Estimated by a model fitted to DFT

With ML-HSE06, we obtain for germanium replacing an aluminum atom paired with indium substituting for aluminum in alpha-Al2O3 [R-3c] (remark: shallow levels aren't counted) a location of ε(+1/-1) above the valence band edge of 5.55 eV.

With estimated HSE06, we obtain for a nearest-neighbor pair of S in place of one O atom and a Cl_O substitution in monoclinic ZrO2 (remark: shallow levels aren't counted) a location of ε(+1/0) above the valence band edge of 4.82 eV.

With ML-predicted HSE06, we obtain for In at a site normally held by Hf in the first coordination shell of one Hf atom in an interstitial position in monoclinic HfO2 [P21/c] (remark: shallow levels aren't counted) a transition level above valence band (+2/+1) of 3.98 eV.

Calculations on substitutional O on the N site immediately neighbouring the Ti_Ga substitutional defect in wurtzite GaN with ML-predicted HSE06 (remark: shallow levels aren't counted) yield a +2/+1 thermodynamic level (from VBM) of 2.03 eV.

Calculations on the nearest-neighbour configuration of a vacancy on the C sublattice and I on the Si sublattice in 4H-SiC with ML-HSE06 (remark: shallow levels aren't counted) yield a position of the 0/-1 level above the VBM of 2.51 eV.

Calculations on a nearest-neighbor pair of an extra, interstitial Ni atom and an extra, interstitial C atom in diamond cubic Si [Fd-3m] with estimated HSE06 (remark: shallow levels aren't counted) yield a transition level above valence band (0/-1) of 0.98 eV.